Estimated by a model fitted to DFT

formula & case & theory & fixed-charge binding energy for F_C(+1) + Mg_Si(-1) → F_C–Mg_Si(0) [eV] \\
\hline
4H-SiC & fluorine on the carbon site paired with magnesium at a silicon site & ML-HSE06 & 3.57 \\